Mg2EuAs2 [#139] / ML-DFT (r2SCAN) / states at Fermi level: 0.10 per eV per atom